# Output of a DFT surrogate for real and hypothetical materials (not first-principles results)

ML-r2SCAN+rVV10 with HSE06 band edges gives Cu₂O(111) (Pn-3m)/RbLaO₂(0001) (R-3m) a valence offset (film less substrate) of -0.82 eV.
ML-r2SCAN+rVV10 with HSE06 band edges predicts that Immm Li2PdO2(011) on I4/mmm Na2HgO2(110) has a valence offset (film less substrate) of 1.05 eV.
ML-r2SCAN+rVV10 with HSE06 band edges gives ZrS₃(001) (P2₁/m)/CuInS₂(110) (I-42d) a valence offset (film less substrate) of -1.13 eV.
ML-r2SCAN+rVV10 with HSE06 band edges predicts that Co₃O₄(100) (Fd-3m)/CuInS₂(101) (I-42d) has a valence offset (film less substrate) of -1.18 eV.
ML-r2SCAN+rVV10 with HSE06 band edges predicts that Si₃Ge(112) (P-4m2) [diamond structure (110)]/SiC(110) (F-43m) has a valence offset (film less substrate) of 1.58 eV.
ML-r2SCAN+rVV10 with HSE06 band edges predicts that SrHfO₃(010) (Pnma)/Hg₅Nb₄O₁₅(0001) (P-3m1) has a valence offset (film less substrate) of 0.30 eV.
ML-r2SCAN+rVV10 with HSE06 band edges gives ZnO(10-10) (P6₃mc)/Sr₂Nb₂O₇(010) (Cmc2₁) a valence offset (film less substrate) of 1.34 eV.
ML-r2SCAN+rVV10 with HSE06 band edges predicts that BiSe₂(10-1) (C2/m)/ZnSiN₂(100) (Pna2₁) has a valence offset (film less substrate) of 1.53 eV.
ML-r2SCAN+rVV10 with HSE06 band edges predicts that PbTiO₃(100) (Pm-3m)/WSe₂(0001) (P6₃/mmc) has a valence offset (film less substrate) of -0.93 eV.
ML-r2SCAN+rVV10 with HSE06 band edges gives Fm-3m RbH(110) on I-42d CaGeN2(001), fit 2 a valence offset (film less substrate) of -0.70 eV.
ML-r2SCAN+rVV10 with HSE06 band edges gives ZnIn₂Se₄(100) (I-4)/GeSe(100) (Pnma) a valence offset (film less substrate) of -1.73 eV.
ML-r2SCAN+rVV10 with HSE06 band edges gives Pb₂OClF(010) (Cmme)/Sr₂Si(001) (Pnma) a valence offset (film less substrate) of -2.98 eV.
ML-r2SCAN+rVV10 with HSE06 band edges predicts that AlInN₂(100) (Pmc2₁) [wurtzite (11-20)]/AgAlSe₂(103) (I-42d) has a valence offset (film less substrate) of -0.43 eV.
ML-r2SCAN+rVV10 with HSE06 band edges gives SrTiN₂(001) (P4/nmm)/Ge(110) (Fd-3m) a valence offset (film less substrate) of -0.75 eV.
ML-r2SCAN+rVV10 with HSE06 band edges gives Sr₂ZnN₂(001) (I4/mmm)/Ta₃N₅(110) (Cmcm) a valence offset (film less substrate) of 0.63 eV.
ML-r2SCAN+rVV10 with HSE06 band edges gives Rb₂P₃(001) (Fmmm)/CdSe(10-10) (P6₃mc) a valence offset (film less substrate) of 1.82 eV.
ML-r2SCAN+rVV10 with HSE06 band edges predicts that Fm-3m K2Se(111) on R-3 In6WO12(0001) has a valence offset (film less substrate) of 2.46 eV.
ML-r2SCAN+rVV10 with HSE06 band edges predicts that Pm-3m Ca3PN(110) on Pnma Ca2Sn(001) has a valence offset (film less substrate) of -0.94 eV.
ML-r2SCAN+rVV10 with HSE06 band edges predicts that CaI₂(0001) (P-3m1)/ZnSe(110) (F-43m) has a valence offset (film less substrate) of -0.77 eV.
ML-r2SCAN+rVV10 with HSE06 band edges gives ScAuSn(110) (F-43m)/ZrO₂(001) (P4₂/nmc), lattice match 3 a valence offset (film less substrate) of 4.73 eV.
ML-r2SCAN+rVV10 with HSE06 band edges gives BeS(110) (F-43m)/Zn₂V₂O₇(110) (C2/m), lattice match 2 a valence offset (film less substrate) of 1.70 eV.
ML-r2SCAN+rVV10 with HSE06 band edges gives SiC(110) (F-43m)/SnO(001) (P4/nmm) a valence offset (film less substrate) of -1.07 eV.
ML-r2SCAN+rVV10 with HSE06 band edges gives K₂MgH₄(001) (I4/mmm)/NaCl(110) (Fm-3m) a valence offset (film less substrate) of 2.46 eV.
ML-r2SCAN+rVV10 with HSE06 band edges predicts that I4/mcm AgAuF4(112) on P3121 Se(10-10) has a valence offset (film less substrate) of -1.47 eV.
ML-r2SCAN+rVV10 with HSE06 band edges predicts that HfSe₂(0001) (P-3m1)/Ag₂ZnSiS₄(010) (Pc) has a valence offset (film less substrate) of 0.68 eV.
ML-r2SCAN+rVV10 with HSE06 band edges predicts that RbTmO₂(10-11) (R-3m)/ZnSe(110) (F-43m) (remark: 4f levels left out) has a valence offset (film less substrate) of -0.86 eV.
ML-r2SCAN+rVV10 with HSE06 band edges predicts that C2/m BiS2(10-1) on Immm Ca2PdO3(101) has a valence offset (film less substrate) of 0.05 eV.
ML-r2SCAN+rVV10 with HSE06 band edges gives Pnma BaI2(001) on R-3m NaLuS2(10-14) a valence offset (film less substrate) of -0.07 eV.
ML-r2SCAN+rVV10 with HSE06 band edges predicts that Sr₄P₂O(001) (I4/mmm)/Ge(100) (Fd-3m) has a valence offset (film less substrate) of -1.27 eV.
ML-r2SCAN+rVV10 with HSE06 band edges predicts that BaTiO₃(010) (Amm2)/AgInTe₂(110) (I-42d) has a valence offset (film less substrate) of -2.73 eV.
ML-r2SCAN+rVV10 with HSE06 band edges predicts that BaMg₂P₂(0001) (P-3m1)/CuSbS₂(001) (Pnma) has a valence offset (film less substrate) of 0.43 eV.
ML-r2SCAN+rVV10 with HSE06 band edges gives Fm-3m NaBr(100) on R-3c Al2O3(0001) a valence offset (film less substrate) of 0.68 eV.